A neutral vacancy on the O sublattice in BaTe4O9 (C2/c, No. 15) (O-rich) was studied in ML-r²SCAN, where its energy of formation equals 2.50 eV.
Within ML-r²SCAN, a neutral vacancy on the Na sublattice in Na7TaO6 (sodium tantalum oxide) (R3, No. 146) (Na-rich) is found to have an energy of formation of 2.67 eV.
A neutral vacancy on the O sublattice in Li4PoO4 (Cmcm, No. 63) (O-rich) was studied in ML-r²SCAN, where its energy of formation equals 3.09 eV.
Within ML-r2SCAN+U, a neutral vacancy on the Ba sublattice in åkermanite-type Ba2CoGe2O7 (Ba-rich) is found to have an energy of formation of 8.65 eV.
Within ML-r²SCAN, a neutral vacancy on the Si sublattice in Y7Si2Te2 (Imm2, No. 44) (Si-rich) is found to have an energy of formation of 2.92 eV.
Within ML-r²SCAN, a neutral vacancy on the Te sublattice in Li2MgGeTe4 (I-42m, No. 121) (Te-rich) is found to have an energy of formation of 1.79 eV.
Within ML-r²SCAN, a neutral vacancy on the Ga sublattice in SrPdGaAl intermetallic (R3m, No. 160) (Ga-rich) is found to have an energy of formation of 1.72 eV.
A neutral vacancy on the S sublattice in NaAgSc2Hf4S12 (Cm, No. 8) (S-rich) was studied in ML-r²SCAN, where its energy of formation equals 3.19 eV.